Estimates, from a fitted model

For each compound: ML-estimated formation enthalpy [eV/atom]; ML-estimated mean atomic volume [Å³]; ML-estimated Debye temperature [K]; ML-estimated shear modulus [GPa]
V3C2 | -0.58 9.9 755 162
BiS0.5Se0.5I | -0.38 31 131 11.8
Ag3Au5 | -0.02 16.9 187 32.1
Sr2FeSO6 | -2.46 12.7 402 39.0
MgSb | -0.37 27 248 23.4
Mg3AlPd2 | -0.61 17.3 342 41.5
VGaO4 | -2.29 11.9 514 54
RhCu7 | -0.01 12.1 331 50
La2Ti5O13 | -3.47 12.2 517 65
Sr0.9Se0.1C2 | -0.24 18.7 268 18.5
MgZn2F6 | -3.06 11.3 465 43.2
Rb3Se2 | -1.18 37 147 8.3
Li2Cr3O10 | -1.77 13.0 334 16.1
Hf2Ni7 | -0.49 12.6 345 80
WPd8 | -0.09 14.6 299 68
Tb3Ag6Sb5 | -0.54 23 199 26.1
KTe2 | -0.62 38 141 8.0
Li16.42Si3.9Ge0.1 | -0.24 16.0 499 21.0
Dy2SbH11 | -0.21 10.5 310 23.6
barium sulfite | -2.48 16.1 295 24.6
H2CoSeO5 | -1.05 10.7 359 23.9
Al2CO5 | -2.75 9.4 796 90
Zr6RhGa2 | -0.56 20 286 49.7
Ba3DySBr7 | -2.43 33 164 13.0
Nb8Co11 (Imm2, orthorhombic) | -0.18 13.5 382 79
thulium phosphide | -1.74 22 345 66
Fe3As4 | -0.21 14.8 348 54
NiNbO4 | -2.16 11.1 487 67
K2PtF4 | -2.32 17.7 233 14.5
Ce2MgSi5C3 | -0.42 15.6 471 75
Si3Pd | -0.19 16.3 412 53
Cs0.04Na1.96WO4 | -2.29 14.2 341 27.7